LiFeTi2O6 (space group C2/m) | ML-r2SCAN (remark: without LO-TO splitting) | maximum zone-center phonon frequency (no LO-TO splitting): 745 cm-1
Y3BiO6 (space group #2) | ML-r2SCAN (remark: without LO-TO splitting) | maximum zone-center phonon frequency (no LO-TO splitting): 604 cm-1
KZn(HSeO3)2Br (space group P2/c) | ML-r2SCAN (remark: without LO-TO splitting) | maximum zone-center phonon frequency (no LO-TO splitting): 3289 cm-1
BAsO3 (space group #146) | ML-r2SCAN (remark: without LO-TO splitting) | maximum zone-center phonon frequency (no LO-TO splitting): 1280 cm-1
Sr3Al2As4 (space group Pnma) | ML-HSEsol (remark: without LO-TO splitting) | maximum zone-center phonon frequency (no LO-TO splitting): 369 cm-1
Ag2ZnSnS4 (space group #82) | ML-r2SCAN (remark: without LO-TO splitting) | maximum zone-center phonon frequency (no LO-TO splitting): 341 cm-1
Mg6ZnMnO8 (space group #123) | ML-r2SCAN+U (remark: without LO-TO splitting) | maximum zone-center phonon frequency (no LO-TO splitting): 609 cm-1
Ba35MgO36 (space group P3m1) | ML-r2SCAN (remark: without LO-TO splitting) | maximum zone-center phonon frequency (no LO-TO splitting): 483 cm-1
MoGe (space group #187) | ML-r2SCAN (remark: without LO-TO splitting) | maximum zone-center phonon frequency (no LO-TO splitting): 276 cm-1
CdZn4S5 (space group #186) | ML-r2SCAN+rVV10 (remark: without LO-TO splitting) | maximum zone-center phonon frequency (no LO-TO splitting): 357 cm-1
CaVO3Cl (space group #62) | ML-r2SCAN (remark: without LO-TO splitting) | maximum zone-center phonon frequency (no LO-TO splitting): 982 cm-1
Ba3Cd2Sb2P8 (space group #2) | ML-r2SCAN+rVV10 (remark: without LO-TO splitting) | maximum zone-center phonon frequency (no LO-TO splitting): 440 cm-1
CaCu2O2 (space group #141) | ML-r2SCAN (remark: without LO-TO splitting) | maximum zone-center phonon frequency (no LO-TO splitting): 617 cm-1
Li2Pb(OH)6 (space group #14) | ML-HSE06 (remark: without LO-TO splitting) | maximum zone-center phonon frequency (no LO-TO splitting): 3675 cm-1
Ba3Y2U3Ag6O18 (space group Cmm2) | ML-r2SCAN (remark: without LO-TO splitting) | maximum zone-center phonon frequency (no LO-TO splitting): 737 cm-1
CuCoF8 (space group #15) | ML-r2SCAN (remark: without LO-TO splitting) | maximum zone-center phonon frequency (no LO-TO splitting): 743 cm-1
AcOsH5 (space group Cmcm) | ML-r2SCAN (remark: without LO-TO splitting) | maximum zone-center phonon frequency (no LO-TO splitting): 2013 cm-1
Ca3MgSe4 (space group #123) | ML-r2SCAN+rVV10 (remark: without LO-TO splitting) | maximum zone-center phonon frequency (no LO-TO splitting): 252 cm-1
Fe2HgC4F10 (space group #62) | ML-r2SCAN (remark: without LO-TO splitting) | maximum zone-center phonon frequency (no LO-TO splitting): 1632 cm-1
NaBiSe2 (space group #166) | ML-r2SCAN (remark: without LO-TO splitting) | maximum zone-center phonon frequency (no LO-TO splitting): 178 cm-1
CaCo2N2 (space group #164) | ML-r2SCAN (remark: without LO-TO splitting) | maximum zone-center phonon frequency (no LO-TO splitting): 622 cm-1
Bi4MnTe7 (space group C2/m) | ML-r2SCAN (remark: without LO-TO splitting) | maximum zone-center phonon frequency (no LO-TO splitting): 159 cm-1
CsNd2CuSe4 (space group #2) | ML-r2SCAN+rVV10 (remark: without LO-TO splitting) | maximum zone-center phonon frequency (no LO-TO splitting): 195 cm-1
AgGa5Te8 (space group #111) | ML-r2SCAN+rVV10 (remark: without LO-TO splitting) | maximum zone-center phonon frequency (no LO-TO splitting): 234 cm-1